CaY4AlZn2Au8 in P-42m
functional: ML-r2SCAN meta-GGA
bulk modulus: 94 GPa

C28H34N8O4Se2 in P-1
functional: ML-r2SCAN+rVV10
estimated band gap: 2.34 eV

AgBiP2S6 in P-1, sulfur-site bromine, in the growth environment that most promotes this defect
functional: ML-r2SCAN+rVV10 with HSE06 band edges
remark: further charges may be stable
formation energy with Fermi level in mid gap: 0.79 eV

Mg4V2O9 in P21, neutral vanadium monovacancy, vanadium chemical potential at its upper limit
functional: ML-r2SCAN meta-GGA
formation energy: 12.83 eV

film of tetragonal LaOBr(001) on tetragonal AcOCl(001), coincidence cell 2
functional: ML-r2SCAN+rVV10 with HSE06 band edges
valence offset (film less substrate): -0.13 eV

LiNH2 in I-4
functional: ML-HSE06 hybrid DFT
electronic permittivity: 2.48

1L-ZrS2 contacted by Ir(110)
functional: ML-r2SCAN+rVV10
unrelaxed work of separation: 2.36 J/m²

W2Ru5ZnB2 in P4/mbm, (210)-oriented surface
functional: ML-r2SCAN+rVV10
work function: 4.77 eV

BaAlAsO5 in P3121, single As ↔ Al site swap, charge: 0
functional: ML-r2SCAN meta-GGA
energy to exchange two nearby atoms: 2.15 eV

glassy Te0.78B0.22O1.89
functional: ML-r2SCAN+rVV10
remark: a learned potential made the glass
Young's modulus: 46.1 GPa

glassy In0.95W0.05OxNy (N/(N+O) = 0.42)
functional: ML-r2SCAN with HSE06's shift
remark: a learned potential made the glass; this method failed a lab check
estimated Tauc gap: 1.72 eV

amorphous Ge2Ga2O7 on GaN
functional: ML-r2SCAN with hybrid band edges
remark: a learned potential made the glass; this method failed a lab check
electron barrier: 0.75 eV

junction between InAs0.625P0.375 and In0.375Ga0.625P, coherently strained to (001)-oriented InP
functional: ML-HSE06 + SOC
remark: this method failed a lab check
hole barrier from the first layer into the second: 0.15 eV

β-TeO3(01-12) on top of hexagonal CaAgP(10-10)
functional: ML-r2SCAN+rVV10
remark: this method failed a lab check
work of separation: 3.31 J/m²

amorphous Al28.6Ge9.5O61.9
functional: ML-r2SCAN meta-GGA
remark: a learned potential made the glass
static dielectric constant: 8.9

Pd(001) on LaInO3(100) (orthorhombic perovskite structure)
functional: ML-r2SCAN+rVV10
remark: this method failed a lab check
work of separation: 1.68 J/m²

La3Ni6TeH3Se8 in P31m
functional: ML-r2SCAN meta-GGA
estimated band gap: 0.46 eV

a-Tb0.8Ga0.2O1.5/GaN heterojunction
functional: ML-r2SCAN with hybrid band edges
remark: a learned potential made the glass; this method failed a lab check; 4f levels left out
electron barrier: 1.20 eV

AgAlW2O8 in C2/m
functional: ML-HSE06 hybrid DFT
formation energy: -2.10 eV/atom

glassy Si0.83Ti0.09Al0.08OxNy (N/(N+O) = 0.12)
functional: ML-r2SCAN meta-GGA
remark: a learned potential made the glass
formation energy: -2.67 eV/atom

In2AlAsTe3 in Cc
functional: ML-HSE06 hybrid DFT
formation energy: -0.46 eV/atom

AlB2-type YSi2(10-10)/cubic ZnS(100) interface
functional: ML-r2SCAN+rVV10 with HSE06 band edges
remark: this method failed a lab check
electron barrier: 1.74 eV

film of ilmenite-type CaSnO3(10-14) on orthorhombic AlInN2(100) [wurtzite (11-20)]
functional: ML-r2SCAN+rVV10 with HSE06 band edges
valence offset (film less substrate): -1.97 eV

CsAgIn4 in P4/nmm, neutral Cs vacancy, Cs-rich
functional: ML-r2SCAN meta-GGA
formation energy: 1.81 eV

Ca4Bi2O in I4/mmm, bismuth-site zinc, in the growth environment that most promotes this defect
functional: ML-r2SCAN+rVV10 with HSE06 band edges
remark: further charges may be stable
formation energy with Fermi level in mid gap: 1.38 eV

melt-quenched amorphous Al46W54
functional: ML-r2SCAN meta-GGA
remark: a learned potential made the glass
formation energy: 0.15 eV/atom

orthorhombic dicalcium stannide, tin-site indium
functional: ML-HSE06 hybrid DFT
remark: further charges may be stable
transition level above valence band (+1/0): 0.01 eV

Ca in Im-3m, dilute Al solute
functional: ML-r2SCAN meta-GGA
heat of solution from its element: 0.03 eV

P2AsSe in R-3m, (0001)-oriented surface
functional: ML-RPBE
adsorption energy of H by RPBE: 0.37 eV

IrBe4Ga in F-43m, (110)-oriented surface
functional: ML-r2SCAN meta-GGA
work function: 4.68 eV

TlDy3Te2 in C2/m
functional: ML-DFT (PBEsol)
bulk modulus: 61 GPa

junction between β-Al0.5In0.5GaO3 and β-AlIn0.5Ga0.5O3, coherently strained to (−201)-oriented β-AlIn0.25Ga0.75O3
functional: an ML model of a dielectric-dependent hybrid + SOC
remark: this method failed a lab check
electron barrier from the first layer into the second: 0.20 eV